cubic Al6Ge8Ni3Pt3 in Im-3m | ML-r²SCAN | shear modulus G 48 GPa
orthorhombic B4O8Pt in Pnn2 | ML-r²SCAN | shear modulus G 132 GPa
monoclinic C3OZr4(001) surface in C2/m | ML-r²SCAN | specific surface energy 2.0 J/m^2
orthorhombic Cu3Mo13(110) surface in Amm2 | ML-r²SCAN | specific surface energy 2.9 J/m^2